formula; space group; system; functional; ionization energy [eV]
Bi2 O2 S3 Sr2 (113); #12; -; ML-DFT (r2SCAN); 4.84
RbMgBO3; P213; (110) surface; ML-DFT (r2SCAN); 4.27